At the ML-r²SCAN level, Mg and N on each other's sites in Mg3Sc3TiN2 [P-3m1] (charge: 0) shows an energy cost of swapping two nearby atoms of 3.5 eV.
According to ML-r2SCANh, Sr7Ti7Ga2Ag14Se5S28 [P1] has an estimated VBM–CBM gap of 1.3 eV.
At the ML-r2SCAN+rVV10 level, P42/mnm MoO2(001) on R-3m Ti8C5(01-12) (remark: this method failed a lab check) shows an ideal work of separation (W_sep) of 3.9 J/m2.
At the ML-r2SCAN+rVV10 level, Si₀.₅₃B₀.₄₇O₁.₂₈₄N₀.₃₂₁ glass (remark: a learned potential made the glass) shows a density ρ of 2.1 g/cm³.
At the ML-r2SCAN with HSE06's shift level, Mg₂₅As₂₂Sb₁₃Te₄₀ glass (at.%) (remark: a learned potential made the glass; this method failed a lab check) shows an estimated Tauc gap of 1.2 eV.
According to ML-HSE06, NaAgO₂ [P312, no. 149] has an estimated VBM–CBM gap of 2.3 eV.
According to ML-HSE06, Ba16Hf3SiTi12O48 [I4mm] has an estimated VBM–CBM gap of 3.5 eV.
According to ML-r²SCAN, the (01-14) surface of Si4C [P-3m1] has a work function Φ of 4.8 eV.
At the ML-r²SCAN level, Ti₃Pt deposited on Ge(110) shows an areal energy density of the interface of 0.2 J/m2.
At the ML-r2SCAN+rVV10 with HSE06 band edges level, the Ga(010)/1L-WSi₂N₄ contact (remark: this method failed a lab check) shows a Schottky barrier Φn of 1.4 eV.
At the ML model of a dielectric-dependent hybrid + spin-orbit coupling level, BaTiO3/Ba0.5Pb0.5Sn0.25Ti0.75O3 on SrTiO3(001) (remark: this method failed a lab check) shows a band offset CBM(Ba₀.₅Pb₀.₅Sn₀.₂₅Ti₀.₇₅O₃) − CBM(BaTiO₃) of -0.1 eV.
At the ML-r2SCAN+D3 level, Ge₂₃Si₂₁Te₃₂Se₂₄ glass (at.%) (remark: a learned potential made the glass) shows an estimated electronic gap not counting tail states of 1.4 eV.
According to ML-HSE06, K2MgSi [P63/mmc] has an estimated VBM–CBM gap of 0.3 eV.
At the ML-r2SCAN+rVV10 level, (Bi₂O₃)₀.₄₀₈(SrO)₀.₃₉₄(ZrO₂)₀.₁₉₇ glass (remark: a learned potential made the glass) shows a ΔE_form of -2.1 eV/atom.
According to ML-HSE06 + spin-orbit coupling, the InₓAl₁₋ₓAs (x = 0.75)–InₓGa₁₋ₓAs (x = 0.8125) heterointerface grown on InAs(001) (remark: this method failed a lab check) has a band offset VBM(In₀.₇₅Al₀.₂₅As) − VBM(In₀.₈₁₂₅Ga₀.₁₈₇₅As) of -0.1 eV.
At the ML-r²SCAN level, a dilute Hf solute in Pt [Fm-3m] shows an E_sol relative to the pure solute element of -4.5 eV.